Output of a DFT surrogate for possibly hypothetical materials:

## AcHIBr [R3m]
ML-r2SCAN+rVV10 results
hole mass: 2.13 m_e

## GaInAl2N4 [Pm]
ML-r²SCAN results
hole mass: 1.32 m_e

## BiRhScLi [F-43m]
ML-r2SCAN+rVV10 results
hole mass: 0.302 m_e

## Cr2PbF8 [Cm]
ML-r²SCAN results
hole mass: 11.2 m_e

## Rb2HCl [Pnma]
ML-r2SCAN+rVV10 results
hole mass: 9.0 m_e

## Ti3MnBa4O12 [P-42m]
ML-r2SCAN+U results
hole mass: 1.99 m_e

## perovskite MnTlF3
ML-r2SCAN+U results
hole mass: 11.7 m_e

## IrTlI3 [Cmcm]
ML-r2SCAN+rVV10 results
hole mass: 1.29 m_e

## VRbCl3 [P63/mmc]
ML-r2SCAN+U+rVV10 results
hole mass: 11.2 m_e

## BiGa2P [I-42d]
ML-HSE06 with spin-orbit coupling where it matters, averaged at 300 K, over all directions results
mean hole mass in HSE06: 0.262 mₑ

## K8As2Po [Immm]
ML-HSE06 with spin-orbit coupling where it matters, averaged at 300 K, over all directions results
mean hole mass in HSE06: 3.08 mₑ

## ZrSc2PtO7 [C2/c]
ML-r²SCAN results
hole mass: 2.18 m_e